Machine-learning estimates

ML-HSEsol predicts that Li3Fe2O5 (Cm) (remark: without LO-TO splitting) has a highest-frequency Γ mode without LO–TO splitting of 665 1/cm. ML-r2SCAN with HSE06 band edges gives TiS on AlN(0001) (remark: this method failed a lab check) a Schottky barrier height for electrons of 1.63 eV. ML-r2SCAN+rVV10 predicts that Fm-3m Ir(110) on Im-3m Fe(110), fit 2 (remark: this method failed a lab check) has a work of separation per unit area of 5.76 J/m2. ML-r2SCAN+rVV10 predicts that Al₂S₄Te (I4/m, no. 87) has a B_0 of 31.4 GPa. ML-PBEsol predicts that BTe₃Ti₄ (Pm3̄m, no. 221) has a shear modulus of 60 GPa. ML-RPBE gives the (001) face of C₅Hg₆Zr₆ (P1̄, no. 2) a RPBE-calculated oxygen adsorption energy ΔE_O* of 1.68 eV. ML-r2SCAN+rVV10 gives an Al(111)/Ba₂ZrO₄(001) junction (remark: this method failed a lab check) a work of separation per unit area of 0.94 J/m2. an ML model of a learned potential gives Si-Ta-Al-O glass (cation ratio Si:Ta:Al = 50:26:24) a density of 3.59 g/cm3.